Approximate values from a learned model for materials that may not exist (not calculations)

Crystal & Space group & System & Theory & Remark & Result \\
\hline
ErFe2Co2B & Cmm2, #35 & neutral vacant Er site, Er-rich regime & ML-r²SCAN & - & formation energy 4.11 eV \\
bilayer of InAgCl4 & - & - & ML-r2SCAN+rVV10 & this method failed a lab check & work of separation 0.216 J/m² \\
CuZn(110) deposited on CaO(001) & - & - & ML-r2SCAN+rVV10 with HSE06 band edges & - & electron barrier 2.93 eV \\
Li$_6$SeSb & R$\bar{3}$m, rhombohedral & - & ML-HSE06 & - & estimated band gap 0.00 eV \\
amorphous ZrO$_2$ with a Be$_3$Sn overlayer & - & - & ML-r²SCAN & a learned potential made the glass; this method failed a lab check & effective work function 3.65 eV \\
Mn8Pd & I4/mmm & (210) surface & ML-r²SCAN & - & surface energy 1.74 J/m² \\
Ba$_2$Bi$_2$Se$_5$ & Ima2, orthorhombic & vacancy on the Ba sublattice (VBa) & ML-HSE06 & further charges may be stable & transition level above valence band (0/-1) 0.08 eV \\
melt-quenched amorphous Si$_{0.58}$Sr$_{0.28}$Ti$_{0.14}$O$_{1.72}$ & - & - & ML-HSE06 & a learned potential made the glass & estimated gap with tail states 4.64 eV \\